{"formula": "SiO2/HfO2 (amorphous, oxide dipole layer with Pa/Ag = 75/25)", "xc": "ML-DFT (r2SCAN)", "remark": "a learned potential made the glass; this method failed a lab check; the HfO2 is largely crystalline", "threshold shift [V]": -0.409}
{"formula": "junction between La0.5Bi0.5LuO3 and SrZrO3 (substrate: SrTiO3(001))", "xc": "an ML model of a dielectric-dependent hybrid + SOC", "remark": "this method failed a lab check", "electron barrier from the first layer into the second [eV]": 0.66}
{"formula": "Zr88C12 amorphous alloy (2.229 g/cc)", "xc": "ML-r2SCAN+rVV10", "remark": "a learned potential made the glass", "formation energy [eV/atom]": 0.02}
{"formula": "tetragonal La5HfTiP2Pd5", "sg": "P4/mmm", "xc": "ML-DFT (r2SCAN)", "phonon-limited resistivity at 300 K [μΩ cm]": 68}
{"formula": "monoclinic Sr2YCoO5", "sg": "P2_1/c", "xc": "ML-r2SCAN+U", "hole mass [m_e]": 12.6}
{"formula": "monoclinic P2O5", "sg": "C2/m", "case": "temperature: 300 K", "xc": "ML-DFT (r2SCAN)", "isotopically pure lattice thermal conductivity [W/(m K)]": 9.8}
{"formula": "LiCd2GaS4", "sg": "I-42m", "case": "(001) surface, from the bulk band edges", "xc": "ML-r2SCAN+rVV10", "ionization energy [eV]": 5.80}
{"formula": "junction between In0.3125Al0.6875N and Mg0.375Zn0.625O (substrate: Al0.3125Ga0.6875N(0001))", "xc": "ML-HSE06 + SOC", "remark": "this method failed a lab check", "hole barrier from the first layer into the second [eV]": 0.23}
{"formula": "junction between AlAs0.625Sb0.375 and MgS0.3125Se0.6875 (substrate: Zn0.4375Cd0.5625Se(110))", "xc": "ML-HSE06 + SOC", "remark": "this method failed a lab check", "hole barrier from the first layer into the second [eV]": 2.16}
{"formula": "monoclinic Ba4La2ScRhO10", "sg": "C2/m", "case": "temperature: 300 K", "xc": "ML-DFT (r2SCAN)", "isotopically pure lattice thermal conductivity [W/(m K)]": 2.25}
{"formula": "monoclinic Ag3PtSc3O8", "sg": "C2/m", "xc": "ML-DFT (r2SCAN)", "formation energy [eV/atom]": -2.10}
{"formula": "orthorhombic SrIn2Se4", "sg": "Fddd", "case": "Na at the Sr position, under the most favorable growth conditions for the defect", "xc": "ML-r2SCAN+rVV10 with HSE06 band edges", "remark": "further charges may be stable", "formation energy with Fermi level in mid gap [eV]": 0.37}
{"formula": "hexagonal Ba5Er8Zn4O21", "sg": "P6_3/mmc", "case": "O self-interstitial", "xc": "ML-r2SCAN with HSE06 band edges", "remark": "further charges may be stable; 4f levels left out", "transition level above valence band (+1/0) [eV]": 0.51}
{"formula": "trigonal Ca4PbSbN", "sg": "P-3m1", "xc": "ML-r2SCAN+rVV10", "plasma frequency [eV]": 1.48}
{"formula": "orthorhombic Ag3NbF8", "sg": "C222", "case": "(111)-oriented surface, from the bulk band edges", "xc": "ML-hybrid DFT (HSE06)", "ionization energy [eV]": 7.53}
{"formula": "CuZrTe", "sg": "P-3m1", "xc": "ML-r2SCAN+rVV10", "formation energy [eV/atom]": -0.54}
{"formula": "amorphous Sr43Ti41Si16 oxide", "xc": "ML-DFT (r2SCAN)", "remark": "a learned potential made the glass", "estimated gap with tail states [eV]": 3.50}
{"formula": "orthorhombic CuCd(SbO4)(OH)", "sg": "Pnma", "xc": "ML-DFT (r2SCAN)", "hole mass [m_e]": 5.7}
{"formula": "hexagonal Sc5Ga3O12", "sg": "P6_3/mmc", "xc": "ML-hybrid DFT (HSE06)", "estimated band gap [eV]": 4.83}
{"formula": "orthorhombic Li2Ca4SiTe3", "sg": "Pmmn", "case": "(102)-oriented surface", "xc": "ML-DFT (r2SCAN)", "ionization energy [eV]": 3.26}
{"formula": "I41/amd TaBO4(110) on P213 RuSi(110)", "xc": "ML-r2SCAN+rVV10 with HSE06 band edges", "valence offset (film less substrate) [eV]": -3.97}
{"formula": "trigonal YCuZnP2", "sg": "P3m1", "case": "(0001)-oriented surface", "xc": "ML-DFT (r2SCAN)", "ionization energy [eV]": 4.38}
{"formula": "orthorhombic Y4Co4Si7B4", "sg": "Pbam", "xc": "ML-DFT-PBEsol", "phonon-limited resistivity at 300 K [μΩ cm]": 65}
{"formula": "monoclinic CuC2H6SeBr", "sg": "P2_1/c", "case": "(21-1)-oriented surface", "xc": "ML-r2SCAN+rVV10", "surface energy [J/m2]": 0.18}